# A fitted model's guesses (not calculations)

monoclinic Ni2SnTe3 [#4], (001) surface
functional: ML-r²SCAN
ΔE_S* (r2SCAN): 0.2 eV

Fe3Si on AlN(10-10)
functional: ML-r²SCAN with HSE06 band edges
remark: this method failed a lab check
n-type SBH: 2.7 eV

Mg3FeRuF14 [Fdd2]
functional: ML-r²SCAN+U+rVV10
E_form: -2.9 eV per atom

glassy Ca0.66Al0.34O1.17
functional: ML-r²SCAN+rVV10
remark: a learned potential made the glass
Young's modulus E: 83 GPa

glassy Si0.51La0.34Ta0.15O1.9
functional: ML-HSE
remark: a learned potential made the glass
estimated band gap including tail states: 5.5 eV

tetragonal Ba3Hf2O7 [#139]
functional: ML-HSE
estimated bandgap: 5.2 eV

tetragonal Cs2US4 [#139]
functional: ML-r²SCAN+rVV10
estimated bandgap: 0.7 eV

orthorhombic PbMgCdO4 [#74]
functional: ML-r²SCAN
remark: without LO-TO splitting
ω_max(Γ): 593 cm⁻¹

monoclinic Sr3PdAl10O20 [#12]
functional: ML-r²SCAN
ion-clamped dielectric constant: 3.2

C14H18I2N2 [P-1]
functional: ML-r²SCAN
estimated bandgap: 2.6 eV

melt-quenched amorphous Hf–Ti–Mg–O (16.5 at.% Hf, 11.8 at.% Ti, 7.5 at.% Mg and 64.2 at.% O)
functional: ML-r²SCAN
remark: a learned potential made the glass
ε(0): 20

tetragonal Sc9Fe35Si8Ir [#139], (110) surface
functional: ML-GGA-PBEsol
electron work function: 4.1 eV